Approximate values: calculated results with some random noise added.

Approximate hybrid DFT (HSE06) predicts the metastable acceptor ionization energy (0/−) for a nearest-neighbor Li_Al–Y_Al pair in 2H-AlN to be about 1.39 eV.
Our approximate hybrid DFT (HSE06) estimate of the Eb for EF at the VBM (energy released on pairing) for a nearest-neighbor Mg_Si–Oᵢ pair in 4H-SiC (P6₃mc, #186) is 1.28 eV.
The table lists the approximate DFT (r2SCAN) upper limit of the migration energy for three-dimensional diffusion for interstitial F diffusion in WC-type TaN (remark: In r2SCAN a form with the displaced host atom further from the guest, or the host further rearranged, lies up to 1.2 eV below the lowest compact form) as about 5.1 eV.
Turning to a nearest-neighbor Hf_Si–v_N pair in β-Si₃N₄, the approximate hybrid DFT (HSE06) Eb for (Hf_Si–v_N)³⁺ from Hf_Si⁰ + v_N³⁺ (energy released on pairing) amounts to about 1.06 eV.
Modelling substitutional Cd on the Ga or In site at the In₀.₂₅Ga₀.₇₅As/GaAs(001) heterointerface (impurity sheet density 1.56×10¹⁴ cm⁻²) with approximate hybrid DFT (HSE06), one finds that the energy at the Ga site in bulk In₀.₂₅Ga₀.₇₅As relative to the main interface site is -0.04 eV.
Within the approximate r2SCAN+rVV10 with HSE06 band edges approximation, the barrier height for holes going from the film to the substrate for R-3m GeSb2Te4(0001) on R-3 ScCl3(0001) takes the value about 3.9 eV.
Approximate r2SCAN+rVV10 with HSE06 band edges puts the barrier height for holes going from the film to the substrate for Ba₂ZnBi₂ (011) (Ibam) on Ba₂ZrO₄ (110) (I4/mmm) at 4.07 eV.
What does approximate hybrid DFT (HSE06) give for the highest saddle-point energy for solute jumps of diffusion of O-site S via O vacancies in α-quartz GeO₂ (2+ charge state)? about 2.55 eV.
